Rough figures, taken from calculations and perturbed at random

Formula & Space group & System & Functional & Remark & Result \\
\hline
α-Al2O3 & - & zinc replacing an aluminum atom & approximate HSE06 & - & E(0/-1) − E_VBM 1.26 eV \\
YF3 & Pnma & hydrogen migration by the interstitial mechanism, orthorhombic, charge -1 & approximate HSE06 & - & migration barrier (in all three dimensions) 0.51 eV \\
rutile TiO2 & P42/mnm & nearest-neighbour pair of Mg occupying one Ti site and the Mg_Ti substitutional defect & approximate HSE06 & sensitive to the host's soft mode; the host may rearrange around Mg_Ti–Mg_Ti(0) & charge-conserving binding energy for Mg_Ti(0) + Mg_Ti(0) → Mg_Ti–Mg_Ti(0) 1.15 eV \\
β-Ga2O3 & - & Li substituting for Ga next to a S atom occupying an O site & approximate HSE06 & - & binding energy, neutral complex from neutral partners 2.95 eV \\
polar orthorhombic HfO2 & - & W at a Hf site & approximate HSE06 & - & thermodynamic -1/-3 level above the valence band 4.99 eV \\
α-quartz SiO2 & P3221 & F atom occupying an O site & approximate HSE06 & - & ε(+1/-1) referenced to the valence band edge 4.89 eV \\
SiGe & - & Mn_int [+1], ordered zinc-blende, unpaired electrons: 4 & approximate r2SCAN & - & hopping barrier for long-range diffusion (in all three dimensions) 0.3 eV \\
2H-MoS2 & P63/mmc & C on S's site next to a vacancy of S & approximate HSE06 & - & charge-conserving binding energy for C_S(-1) + v_S(0) → C_S–v_S(-1) 1.18 eV \\
zinc-blende ZnTe & - & missing Zn atom beside P on the Te site & approximate HSE06 & the host may rearrange around P_Te–v_Zn(+1); P_Te–v_Zn can rearrange into a lower defect & binding energy with the Fermi level at the valence band's top 0.94 eV \\
wurtzite ZnO & P63mc & vacancy of Zn next to a vacancy of Zn & approximate HSE06 & - & fixed-charge binding energy for v_Zn(-2) + v_Zn(-1) → v_Zn–v_Zn(-3) -0.08 eV \\
zinc-blende CdTe & - & nearest-neighbour configuration of Ga on the Cd sublattice and the H_i defect & approximate HSE06 & - & binding energy (positive if they attract) (Fermi level at mid-gap) -0.07 eV \\
wurtzite GaN & P63mc & tin substituting for gallium paired with tin in place of one gallium atom & approximate HSE06 & - & binding energy of the complex formed via Sn_Ga(+1) + Sn_Ga(+1) → Sn_Ga–Sn_Ga(+2) -0.37 eV \\